Calculated results with some random noise added

crystal; space group; case; method; (0/+1) donor level above the valence band [eV]
polar orthorhombic hafnium oxide; Pca21, orthorhombic; Sc(Hf)–V(O) center; approximate HSE06; 4.17